Machine-learning estimates, not calculations

formula; functional; remark; ideal work of separation [J/m^2]
hexagonal ZrB₂(10-11) on antiperovskite Sr₃BiN(110); surrogate r²SCAN+rVV10; this method failed a lab check: work of separation; 1
P63/mmc AuSn(10-10) on Cmcm BaPd(010); surrogate r²SCAN+rVV10; -; 1.5
film of Sr(111) on orthorhombic perovskite-structured LaInO₃(001); surrogate r²SCAN+rVV10; this method failed a lab check: a work of adhesion's change between two substrates; 2.3
Fm-3m VH2(111) on P3121 GeO2(10-10); surrogate r²SCAN+rVV10; this method failed a lab check: work of separation; 2.6
Pmmn Ag3Sn(021) on P212121 Ag2SiO3(011); surrogate r²SCAN+rVV10; this method failed a lab check: work of separation; 1.6
orthorhombic P₂O₅(100) on α-SnWO₄(010); surrogate r²SCAN+rVV10; -; 0.2
fcc Al(110) on rhombohedral CaCN₂(11-20); surrogate r²SCAN+rVV10; this method failed a lab check: work of separation; 0.7
La(001) on BiOCl(001) (matlockite structure); surrogate r²SCAN+rVV10; this method failed a lab check: a work of adhesion's change between two substrates; 1
film of Cu(001) on monazite-structured LaPO₄(001); surrogate r²SCAN+rVV10; this method failed a lab check: a work of adhesion's change between two substrates; 0.8
Fm-3m Th(111) on Pnma ZrPtGe(001); surrogate r²SCAN+rVV10; -; 3.2
cementite-type Cr₃C(010) on bcc Cr(100); surrogate r²SCAN+rVV10; -; 4.7
Pa-3 RuSe2(100) on Fd-3m MgAl2O4(100); surrogate r²SCAN+rVV10; -; 1.5
film of Y(0001) on MnP-structured PtSi(011); surrogate r²SCAN+rVV10; this method has passed no lab check, and failed one on pairs that react; 3.5
hexagonal Sc₅Si₃(10-10) on orthorhombic NiFe₂O₄(100) [spinel (110)]; surrogate r²SCAN+rVV10; this method failed a lab check: work of separation; 3.6
I-42d AgAlS2(110) on P-3m1 ZrSe2(0001); surrogate r²SCAN+rVV10; -; 0.2
stannite Cu₂CdGeTe₄(110) on cuprite Cu₂O(110); surrogate r²SCAN+rVV10; -; 1.3
L12 HfIr₃(111) on cubic SrMnO₃(111); surrogate r²SCAN+rVV10; this method failed a lab check: work of separation; 3
hexagonal TaB₂(10-12) on cubic InP(110); surrogate r²SCAN+rVV10; this method failed a lab check: work of separation; 2.1
Cu(111) on Bi2O3(−101) (bismite structure); surrogate r²SCAN+rVV10; this method failed a lab check: a work of adhesion's change between two substrates; 0.9
monoclinic LaNbO₄(010) on orthorhombic ZnGeN₂(010); surrogate r²SCAN+rVV10; -; 2
tetragonal FePt(100) on β-K₂SO₄(001); surrogate r²SCAN+rVV10; this method failed a lab check: work of separation; 0.5
Li(110) on YB6(111) (calcium hexaboride structure); surrogate r²SCAN+rVV10; this method has passed no lab check, and failed one on pairs that react; 1.4
rock-salt MgO(100) on trigonal ThCu₂P₂(0001); surrogate r²SCAN+rVV10; -; 0.6
bcc Na(110) on cubic ZrMo₂(110); surrogate r²SCAN+rVV10; -; 1.3
film of Pt₃Sn(111) on anti-rutile-structured Ti₂N(110); surrogate r²SCAN+rVV10; this method has passed no lab check, and failed one on pairs that react; 3.9
tetragonal Sn(101) on orthorhombic BaAu₂P₄(011); surrogate r²SCAN+rVV10; this method failed a lab check: work of separation; 1
I4/mmm Sr4As2O(001) on R-3c Fe2O3(10-11); surrogate r²SCAN+rVV10; -; 1.9
MAX-phase Ti₂GaN(10-11) on tetragonal MnGa(001); surrogate r²SCAN+rVV10; -; 3.3
Ruddlesden-Popper Ba₂ZrS₄(001) on cubic CsPbF₃(110); surrogate r²SCAN+rVV10; -; 0.4
bcc Mo(111) on cubic SrHg(100); surrogate r²SCAN+rVV10; -; 2.6
orthorhombic Ir₃Si₄(100) on cubic SrMnO₃(100); surrogate r²SCAN+rVV10; this method failed a lab check: work of separation; 3.1
P63/mmc C(0001) on Fm-3m LaBi(100); surrogate r²SCAN+rVV10; -; 0.3